A fitted model's guesses for materials that may not exist (not first-principles results).

According to ML-r2SCAN+rVV10, the P63/mmc tungsten diboride (0001)/Fd-3m yttrium dititanate (100) interface (remark: this method failed a lab check) has a work per unit area to separate the interface into two free surfaces of 1.7 J/m².